| crystal | functional | remark | electron barrier [eV] |
|---|---|---|---|
| monolayer ZrNCl on Ir(110) | ML-r²SCAN+rVV10 with HSE06 band edges | this method failed a lab check | 0.12 |